amorphous boron hafnium titanium oxide (Hf/(B+Hf+Ti) = 0.23, Ti/(B+Hf+Ti) = 0.08) / ML-r2SCAN+rVV10 (remark: a learned potential made the glass) / Young's modulus: 64 GPa
amorphous AlHfON (25.5 at.% Al, 14.4 at.% Hf, 46.3 at.% O and 13.8 at.% N) / ML-r2SCAN+rVV10 (remark: a learned potential made the glass) / Young's modulus: 166 GPa
amorphous Hf82La18 oxynitride with 44% N / ML-r2SCAN+rVV10 (remark: a learned potential made the glass) / Young's modulus: 139 GPa
amorphous Te83Ti17 oxide / ML-r2SCAN+rVV10 (remark: a learned potential made the glass) / Young's modulus: 50.2 GPa
amorphous boron phosphorus silicon oxide (B0.84P0.09Si0.07O1.625) / ML-r2SCAN+rVV10 (remark: a learned potential made the glass) / Young's modulus: 34.5 GPa
amorphous GaSiON (36.1 at.% Ga, 7.9 at.% Si, 28 at.% O and 28 at.% N) / ML-r2SCAN+rVV10 (remark: a learned potential made the glass) / Young's modulus: 140 GPa
amorphous hafnium tantalum zirconium oxide (Ta/(Hf+Ta+Zr) = 0.26, Zr/(Hf+Ta+Zr) = 0.03) / ML-r2SCAN+rVV10 (remark: a learned potential made the glass) / Young's modulus: 136 GPa
amorphous Zr37Si36Ta27 oxide / ML-r2SCAN+rVV10 (remark: a learned potential made the glass) / Young's modulus: 87 GPa
amorphous tungsten lanthanum aluminum calcium oxide (La/(W+La+Al+Ca) = 0.21, Al/(W+La+Al+Ca) = 0.17, Ca/(W+La+Al+Ca) = 0.14) / ML-r2SCAN+rVV10 (remark: a learned potential made the glass) / Young's modulus: 52.3 GPa
amorphous C55Si25N20 at 2.701 g/cm³ / ML-r2SCAN+rVV10 (remark: a learned potential made the glass) / Young's modulus: 258 GPa
amorphous AlSiZrON (21.5 at.% Al, 11.3 at.% Si, 4.9 at.% Zr, 58 at.% O and 4.4 at.% N) / ML-r2SCAN+rVV10 (remark: a learned potential made the glass) / Young's modulus: 126 GPa
amorphous aluminum lanthanum phosphorus oxide (La/(Al+La+P) = 0.23, P/(Al+La+P) = 0.21) / ML-r2SCAN+rVV10 (remark: a learned potential made the glass) / Young's modulus: 91 GPa
Ta-Co-Si-Al glass (32 at.% Co, 9 at.% Si and 8 at.% Al, balance Ta) / ML-DFT-r2SCAN (remark: a learned potential made the glass; the modulus is about 15% above a fully relaxed glass's) / Young's modulus: 168 GPa
amorphous Zr-Te (49 at.% Te, balance Zr) / ML-DFT-r2SCAN (remark: a learned potential made the glass; the modulus is about 15% above a fully relaxed glass's) / Young's modulus: 62 GPa
amorphous Se-As-P (30 at.% As and 6 at.% P, balance Se) / ML-r2SCAN+rVV10 (remark: a learned potential made the glass) / Young's modulus: 14.6 GPa
amorphous W63B16S21 / ML-r2SCAN+rVV10 (remark: a learned potential made the glass) / Young's modulus: 179 GPa